According to ML-HSE06 with spin–orbit coupling, an InGaAs (In fraction 0.3125)/InP heterostructure grown on In0.125Ga0.875As(001) (remark: this method failed a lab check) has a CBO (InP relative to In0.3125Ga0.6875As) of 0.18 eV.
According to ML-HSE06 with spin–orbit coupling, a CdSe/MgSeTe (Te fraction 0.875) heterostructure grown on InP(001) (remark: this method failed a lab check) has a CBO (MgSe0.125Te0.875 relative to CdSe) of 1.47 eV.
According to ML-HSE06 with spin–orbit coupling, an InAlP (In fraction 0.875)/CdMgS (Cd fraction 0.75) heterostructure grown on InP(001) (remark: this method failed a lab check) has a CBO (Cd0.75Mg0.25S relative to In0.875Al0.125P) of -0.13 eV.
At the ML-HSE06 with spin–orbit coupling level, an InAlN (In fraction 0.125)/AlGaN (Al fraction 0.6875) heterostructure grown on Al0.1875Ga0.8125N(10−10) (remark: this method failed a lab check) shows a CBO (Al0.6875Ga0.3125N relative to In0.125Al0.875N) of 0.21 eV.
At the ML-HSE06 with spin–orbit coupling level, a GaAsSb (Sb fraction 0.625)/InGaAs (In fraction 0.25) heterostructure grown on GaAs(001) (remark: this method failed a lab check) shows a CBO (In0.25Ga0.75As relative to GaAs0.375Sb0.625) of -0.43 eV.
According to ML-HSE06 with spin–orbit coupling, AlSb/In0.375Al0.4375Ga0.1875Sb on InAs0.25P0.75(001) (remark: this method failed a lab check) has a CBO (In0.375Al0.4375Ga0.1875Sb relative to AlSb) of -0.03 eV.
At the ML-HSE06 with spin–orbit coupling level, Al0.1875Ga0.8125As0.75P0.25/Al0.5Ga0.5As0.8125Sb0.1875 on In0.1875Al0.8125As(001) (remark: this method failed a lab check) shows a CBO (Al0.5Ga0.5As0.8125Sb0.1875 relative to Al0.1875Ga0.8125As0.75P0.25) of 0.23 eV.
According to ML-HSE06 with spin–orbit coupling, GaAs0.9375P0.0625/In0.6875Ga0.3125P on In0.6875Ga0.3125P(001) (remark: this method failed a lab check) has a CBO (In0.6875Ga0.3125P relative to GaAs0.9375P0.0625) of 0.04 eV.
At the ML-HSE06 with spin–orbit coupling level, a SiGe (Ge fraction 0.65625)/SiGe (Ge fraction 0.25) heterostructure grown on Ge(110) (remark: this method failed a lab check) shows a CBO (Si0.75Ge0.25 relative to Si0.34375Ge0.65625) of -0.26 eV.
At the ML-HSE06 with spin–orbit coupling level, an AlPSb (Sb fraction 0.375)/Si heterostructure grown on Si0.5Ge0.5(001) (remark: this method failed a lab check) shows a CBO (Si relative to AlP0.625Sb0.375) of -0.35 eV.
At the ML-HSE06 with spin–orbit coupling level, a CdMgTe (Cd fraction 0.375)/CdTe heterostructure grown on InP0.75Sb0.25(001) (remark: this method failed a lab check) shows a CBO (CdTe relative to Cd0.375Mg0.625Te) of -0.54 eV.
At the ML-HSE06 with spin–orbit coupling level, Al0.1875Ga0.8125As/Si0.96875Sn0.03125 on Ge(001) (remark: this method failed a lab check) shows a CBO (Si0.96875Sn0.03125 relative to Al0.1875Ga0.8125As) of -0.71 eV.